Learned estimates of DFT results for real and hypothetical materials (not simulated directly):

ML-r2SCAN meta-GGA gives B5N2 (space group P21/c) a formation energy of -0.61 eV atom⁻¹.
ML-r2SCAN meta-GGA predicts that Cu3HgZn2ScSiSe8 (space group P222) has an isotope-pure κph at T = 300 K, averaged over directions (BTE, r2SCAN) of 1.17 W/m-K.
ML-r²SCAN with HSE06's shift predicts that Hf0.51Te0.49O2 glass (remark: a learned potential made the glass; this method failed a lab check) has an estimated optical gap E_opt from Tauc extrapolation of 3.90 eV.
ML-r²SCAN+rVV10 with HSE06 band edges gives Fe (110) on top of Zr-terminated SrZrO3 (010) an n-type barrier height of 1.78 eV.
ML-r²SCAN+rVV10 gives Cu2SrS2 (space group P-3m1) (remark: without LO-TO splitting) a top zone-centre optical mode of 284 cm^-1.
ML-r2SCAN meta-GGA gives glassy B9Ca62W29 (remark: a learned potential made the glass) an energy of formation of 0.25 eV atom⁻¹.
ML-r²SCAN+rVV10 gives Mo4Al2N (space group I41/amd) a shear modulus of 116 GPa.
ML-r²SCAN+rVV10 predicts that Ta0.81Zr0.19O2.405 glass (remark: a learned potential made the glass) has an energy of formation of -3.13 eV atom⁻¹.
ML-r2SCAN meta-GGA gives Na4ICl3 (space group Pm-3m) an estimated VBM–CBM gap of 4.84 eV.
ML-r²SCAN+U gives Mo12Fe7CoO48 (space group P1) a shear modulus of 24.1 GPa.
ML-r2SCAN meta-GGA predicts that the (0001) surface of BaPtSn (space group P-6m2) has a vacuum work function of 1.48 eV.
ML-r2SCAN meta-GGA predicts that a single aluminum impurity atom in face-centered cubic ruthenium has a heat of solution ΔH_sol from the pure element of -0.97 eV.
ML-r2SCAN meta-GGA gives a crystalline TiAlN2/amorphous HfSiO4 stack, with 7 O/nm² at the interface (remark: a learned potential made the glass; this method failed a lab check) an effective work function of 5.98 eV.
ML-r2SCAN meta-GGA gives the Ag4TiY3(010) surface (space group Cm) a vacuum work function of 3.52 eV.
ML-r²SCAN+rVV10 with HSE06 band edges predicts that the trigonal SrSb2O6 (10-12)/cubic ZrO2 (111) heterointerface, lattice match 3 has a valence band offset (SrSb2O6 relative to ZrO2) of -0.89 eV.
ML-HSE06 hybrid DFT gives Li_Cd in CdSiAsP (space group Cc) (remark: further charges may be stable) an acceptor ionization energy (0/−1) of 0.00 eV.
ML-r2SCAN meta-GGA gives Sr4Ca2Fe6P6C3 (space group R3m) a shear modulus of 47.9 GPa.
ML-HSE06 hybrid DFT predicts that Ge0.77Ti0.23O2 glass (remark: a learned potential made the glass) has an estimated band gap Eg including band-tail states of 4.71 eV.
an ML model of a dielectric-dependent hybrid + SOC predicts that a β-Ga2O3/β-Al0.25In0.5Ga1.25O3 heterostructure, (010) orientation, at the in-plane lattice constant of β-Al0.25Ga1.75O3 (remark: this method failed a lab check) has a valence band offset (β-Ga2O3 relative to β-Al0.25In0.5Ga1.25O3) of -0.18 eV.
ML-r2SCAN meta-GGA predicts that AlNa3Sb2 (space group P-1) has a bulk modulus of 23.0 GPa.
ML-HSE06 hybrid DFT predicts that ZnLaRbO3 (space group C2/m) has an estimated VBM–CBM gap of 4.18 eV.
ML-HSE06 hybrid DFT gives Zn3Hg2Te5 (space group Cmc21) an estimated VBM–CBM gap of 1.27 eV.
ML-r²SCAN+rVV10 gives the Cu2AuTh4As(101) surface (space group P4/mmm) a specific surface energy of 1.38 J/m2.
ML-r²SCAN+rVV10 gives Cu (001) on top of Mg2SiO4 (100) (remark: this method failed a lab check) a work of interfacial separation per unit area of 0.97 J/m2.
ML-r²SCAN+rVV10 gives the Ru2CdNbRb4Cl11O4(112) surface (space group C2/c) (from the bulk band edges) a VBM depth below vacuum of 5.87 eV.
ML-r²SCAN with HSE06's shift gives SiAlHfOxNy glass (Si:Al:Hf = 61:30:9, O:N = 78:22) (remark: a learned potential made the glass; this method failed a lab check) an estimated optical gap E_opt from Tauc extrapolation of 5.07 eV.
ML-r²SCAN+rVV10 with HSE06 band edges gives Zn_S in InCdYS4 (space group Imma) (under the most favorable growth conditions for the defect) (remark: further charges may be stable) a defect formation energy with EF halfway between the VBM and CBM of 0.93 eV.
ML-r²SCAN+rVV10 with HSE06 band edges predicts that the orthorhombic BaZnF4 (010)/orthorhombic BaPdS2 (010) heterointerface has a valence band offset (BaZnF4 relative to BaPdS2) of -4.70 eV.
an ML model of the study of adsorption in HSE06 (starting from r²SCAN's structures) predicts that the (010) surface of ScY3 (space group Immm) has a HSE06 adsorption energy of O of -3.73 eV.
ML-HSE06 hybrid DFT gives Al_Ge in germanium diselenide (GeSe2) (space group Fdd2) (remark: further charges may be stable) an acceptor ionization energy (0/−1) of 0.55 eV.
ML-QSGW gives Li6Ge3SbAsS12 (space group P-1) an estimated VBM–CBM gap of 3.97 eV.
ML-r²SCAN+rVV10 gives RuO2 (110)/1L-Bi2Se3 a rigid work of separation of 0.40 J/m2.